# Learned estimates of DFT results (not first-principles results)

[an ML model of a learned potential] non-crystalline Ga7Sb11Se63Te19: ρ = 4.92 g/cm^3
[an ML model of a learned potential] non-crystalline Ge21Se26Si17Te36: ρ = 4.31 g/cm^3
[an ML model of a learned potential] non-crystalline Ge8Sb21Te71: ρ = 5.89 g/cm^3
[an ML model of a learned potential] non-crystalline Si0.89Al0.09Sc0.02OxNy (N/(N+O) = 0.38): ρ = 2.65 g/cm^3